Estimated by a model fitted to DFT

Task: estimate the surrogate r2SCAN result for interstitially diffusing Cr in charge state 0 in zinc-blende GaAs.
Answer: kinetic barrier to long-range diffusion 0.6 eV

Q: What does estimated HSE06 give for interstitial Cu next to interstitial O in α-quartz SiO2 (P3221) (remark: shallow levels aren't counted)?
A: The ε(0/-1) − E_V is 3.94 eV.